Surrogate-model predictions

Zr2Ni(110) (I4/mcm) deposited on NbAs2(10-1) (C2/m) / ML-predicted r²SCAN+rVV10 / ideal work of separation 3.35 J/m2